Approximate values from a learned model for real and hypothetical materials (not calculations).

| formula | method | interface energy [J/m²] |
|---|---|---|
| TiRe/Ga2AsP(001) | ML-r²SCAN | 0.4 |
| BeAu/Si(001) | ML-r²SCAN | 0.9 |